Machine-learning estimates

formula  symmetry  case  method  energy cost of swapping two nearby atoms [eV]
RhTeMgAl  P4mm  one aluminum and one magnesium atom with their lattice sites swapped, charge: 0  ML-r2SCAN meta-GGA  0.75
GaIrAg2  P4mm  one iridium and one silver atom with their lattice sites swapped, charge: 0  ML-r2SCAN meta-GGA  0.56
Mg2ZrTaN4  P2/m  Ta and N on each other's sites, charge: 0  ML-r2SCAN meta-GGA  9.04
Sn2Al2BeB8O18  P-1  one tin and one boron atom with their lattice sites swapped, charge: 0  ML-r2SCAN meta-GGA  2.93
Al2Fe2Si10B7  P-4m2  B and Si on each other's sites, charge: 0  ML-r2SCAN meta-GGA  0.54
Pa2Sn3Se8  C2/m  one protactinium and one tin atom with their lattice sites swapped, charge: 0  ML-r²SCAN+rVV10  -0.07
Na2ZnCl4  Pnma  Na and Zn on each other's sites, charge: 0  ML-r2SCAN meta-GGA  1.21
Ti5Mn4Ir  P4/mmm  Ir and Mn on each other's sites, charge: 0  ML-r2SCAN meta-GGA  -0.05
Th3SiC  Cmcm  one carbon and one thorium atom with their lattice sites swapped, charge: 0  ML-r2SCAN meta-GGA  6.48
SnPt3  P6_3/mmc  one platinum and one tin atom with their lattice sites swapped, charge: 0  ML-r2SCAN meta-GGA  1.88
Pb3NiSc5  I4/mmm  one lead and one nickel atom with their lattice sites swapped, charge: 0  ML-r2SCAN meta-GGA  1.83
In2Sc9SbS18  P2_1/m  one scandium and one antimony atom with their lattice sites swapped, charge: 0  ML-r²SCAN+rVV10  -0.02